Estimates from a network trained on simulations for possibly hypothetical materials (not simulated directly):

Crystal; Symmetry; Case; Theory; Remark; Result
amorphous 62.1SiO2–19.3Na2O–15.9In2O3–2.8Al2O3 (mol%); -; -; ML-r²SCAN with HSE06's shift; "a learned potential made the glass; this method failed a lab check"; predicted Tauc gap 4.14 eV
cubic Ca3SnO(110) deposited on cubic ZrOS(110); -; -; ML-r²SCAN+rVV10 with HSE06 band edges; -; hole barrier from Ca3SnO into ZrOS 3.35 eV
amorphous 70BaO–18ZrO2–12MgO (mol%); -; -; ML-r²SCAN with HSE06's shift; "a learned potential made the glass; this method failed a lab check"; predicted Tauc gap 4.23 eV
tetragonal Ba2CaWO6(101) deposited on trigonal MgI2(0001); -; -; ML-r²SCAN+rVV10 with HSE06 band edges; -; hole barrier from Ba2CaWO6 into MgI2 2.15 eV
IrSiS; P21; -; ML-r²SCANh; without LO-TO splitting; highest optical phonon frequency at Γ 548 cm⁻¹
γ′-Cu3Al(100)/hexagonal Ba4Ta2O9(0001) stack; -; -; ML-r²SCAN+rVV10; this method failed a lab check; work of separation 0.35 J/m²
Fm-3m NaCl(100) on P-3m1 Rb2PtC2(10-10); -; -; ML-r²SCAN+rVV10; this method failed a lab check; work of separation 0.15 J/m²
Li6MgTe4; P63mc; (10-10) surface; ML-r²SCAN+rVV10; -; E_vac − E_VBM 4.98 eV